Estimated by a model fitted to DFT

[estimated HSE06] hafnon, HfSiO4, nearest-neighbour configuration of substitutional Mg on the Si site and Mg substituting for Si (remark: shallow levels aren't counted): transition level above valence band (+1/0) = 0.42 eV
[ML-estimated HSE06] wurtzite GaN, Ga_i-Ga_i pair: binding energy at E_F = the conduction band's bottom = 1.37 eV
[ML-predicted HSE06] 4H-SiC (P63mc), Ga on Si's site next to Te on C's site: binding energy (positive if they attract) (Ga_Si(-1) + Te_C(0) → Ga_Si–Te_C(-1)) = 0.39 eV
[ML-estimated HSE06] crystalline InGaZnO4, with Ga and Zn ordered in rows, Mg replacing an In atom beside Be substituting for In: defect-pair binding energy for Be_In(-1) + Mg_In(-1) → Be_In–Mg_In(-2) = -0.31 eV
[ML-estimated HSE06] polar orthorhombic HfO2, Fe_Hf-Mn_Hf complex (remark: shallow levels aren't counted): -3/-4 ionization level above the VBM = 3.8 eV
[ML-estimated HSE06] litharge-type SnO, In on Sn's site next to In on Sn's site: binding energy at E_F = mid-gap = -0.23 eV
[surrogate HSE06] monoclinic Ga2O3, Y_Ga-Cr_i complex (remark: shallow levels aren't counted): transition level for +1/0 relative to the VBM = 3.73 eV
[ML-HSE06] wurtzite ZnO (P63mc), C on Zn's site next to F on O's site: binding energy (positive if they attract) (C_Zn(0) + F_O(+1) → C_Zn–F_O(+1)) = 0.95 eV
[ML-HSE06] zinc-blende InP, complex of As at an In site and interstitial Co (remark: shallow levels aren't counted): +2/+1 level, VBM-referenced = 0.34 eV
[surrogate HSE06] Hf0.5Zr0.5O2 in hafnia's polar orthorhombic form, with Hf and Zr in alternate (001) planes, substitutional O on the Hf site and an empty Zr lattice site on neighbouring sites: binding energy for all-neutral constituents = 1.22 eV
[estimated r2SCAN] La2O3 (P-3m1), Lu_La–V_La complex carrying total charge -3, hexagonal: migration enthalpy = 1.9 eV
[ML-estimated r2SCAN] SiO2, H_int carrying total charge -1, α-quartz: migration energy = 0.85 eV
[ML-estimated HSE06] tungstenite (WS2) (P63/mmc), substitutional Si on the S site immediately neighbouring substitutional Sr on the W site: binding energy (positive if they attract) (Si_S(0) + Sr_W(0) → Si_S–Sr_W(0)) = 1.36 eV
[ML-estimated HSE06] zinc-blende SiGe, F at a Ge site next to S on the Ge site, an ordered alloy: binding energy with the Fermi level at mid-gap = 1.24 eV
[ML-predicted HSE06] silicon, Ag on the Si sublattice immediately neighbouring Ag at a site normally held by Si: binding energy (positive if they attract) (Ag_Si(0) + Ag_Si(+1) → Ag_Si–Ag_Si(+1)) = 1.63 eV
[ML-estimated HSE06] Ge-I, Be on Ge's site next to interstitial H: pair binding energy (Be_Ge(-2) + H_i(+1) → Be_Ge–H_i(-1)) = 1.12 eV
[estimated HSE06] zinc-blende GaP, nearest-neighbour pair of Na at a site normally held by Ga and the O-on-P substitution: association energy for Na_Ga(-2) + O_P(0) → Na_Ga–O_P(-2) = 1.37 eV
[estimated HSE06] zinc-blende GaAs (F-43m), complex of the As_Ga substitutional defect and interstitial Cl at nearest-neighbour separation: binding energy (positive if they attract) (As_Ga(+1) + Cl_i(-1) → As_Ga–Cl_i(0)) = 0.89 eV
[ML-estimated HSE06] C (Fd-3m), Be on C's site next to Bi on C's site: binding energy (positive if they attract) (between neutral defects) = 6.5 eV
[ML-estimated HSE06] wurtzite AlN (P63mc), Mg_Al substitution next to an extra, interstitial O atom (remark: shallow levels aren't counted): transition level above valence band (+1/0) = 0.42 eV
[ML-estimated HSE06] α-Al2O3, I_O-Na_i complex: binding energy (attraction positive) for I_O(-1) + Na_i(-1) → I_O–Na_i(-2) = 0.91 eV
[ML-estimated HSE06] zircon-type ZrSiO4, C on O's site next to W on Zr's site (remark: shallow levels aren't counted): transition level above valence band (+2/+1) = 2.46 eV
[ML-predicted HSE06] monoclinic ZrO2, chromium interstitial paired with a H_i interstitial: binding energy (positive if they attract) (Fermi level at mid-gap) = -0.14 eV
[ML-r2SCAN] bulk 2H-WSe2, Sb interstitial in the +1 charge state: hopping barrier for long-range diffusion = 1.11 eV
[surrogate HSE06] zinc-blende ZnSe, one N atom in place of a host Se atom paired with one O atom in an interstitial position at nearest-neighbour distance: binding energy evaluated at mid-gap = 0.53 eV
[ML-HSE06] cuprite (Cu2O), Be_Cu substitution paired with the Cu vacancy: Fermi-level-dependent binding energy at mid-gap = 1.13 eV
[surrogate HSE06] cubic BN, Mo_B substitution beside a C_B substitution: binding energy (positive if they attract) (C_B(+1) + Mo_B(+2) → C_B–Mo_B(+3)) = -1.2 eV
[ML-predicted HSE06] orthorhombic Si2N2O, O monovacancy paired with the Ca_Si substitutional defect at nearest-neighbour distance: neutral complex dissociation energy = 4.16 eV
[estimated HSE06] wurtzite BeO (P63mc), complex of C in place of one O atom and a C atom occupying an O site: fixed-charge binding energy (q = -4) = -1.52 eV
[ML-HSE06] rhombohedral LaAlO3, Cl on O's site next to interstitial H: binding energy (positive if they attract) (Fermi level at the valence band's top) = 0.07 eV
[ML-predicted r2SCAN] rutile SnO2, interstitial Ge atom, q = +4: energy barrier for diffusion (excluding formation) = 0.59 eV
[estimated HSE06] 2H-MoS2 (P63/mmc), Sn substituting for Mo beside Nb on the Mo site: energy gain upon Nb_Mo(-1) + Sn_Mo(-2) → Nb_Mo–Sn_Mo(-3) = -0.89 eV